KLiSe (P4/nmm, tetragonal), (001) surface, from the bulk band edges by ML-r2SCAN+rVV10 -> ionization potential 2.98 eV
In2Pd15Se9 (P-31m, trigonal) by ML-r2SCAN+rVV10 -> shear modulus 30.1 GPa